Surrogate-model predictions

Immm LiC(101) on P-3m1 Pr2O2S(01-11) was studied in surrogate r2SCAN+rVV10, where its work of separation equals 0.95 J m⁻².

Ta(100) on a Mo₃Al₂C(110) substrate was studied in surrogate r2SCAN+rVV10, where its work of separation equals 4.76 J m⁻².

Within surrogate r2SCAN+rVV10, P4/mmm CoPt(001) on P6/mmm VB2(10-11) is found to have a work of separation of 4.73 J m⁻².

P4mm BaTiO3(100) on P213 ZrOS(100) was studied in surrogate r2SCAN+rVV10, where its work of separation equals 2.17 J m⁻².

Within surrogate r2SCAN+rVV10, Mg₂NF(001) on a Ba₂CaWO₆(110) substrate is found to have a work of separation of 2.27 J m⁻².

hexagonal NbN(10-11) on a SnSe(100) [Pnma] substrate was studied in surrogate r2SCAN+rVV10 (remark: this method failed a lab check: work of separation), where its work of separation equals 2.01 J m⁻².

Au(111) on a zinc-blende BN(100) substrate was studied in surrogate r2SCAN+rVV10 (remark: this method failed a lab check: work of separation), where its work of separation equals 1.38 J m⁻².

HfMo₂(110) on a MnS(100) substrate was studied in surrogate r2SCAN+rVV10 (remark: this method failed a lab check: work of separation), where its work of separation equals 2.46 J m⁻².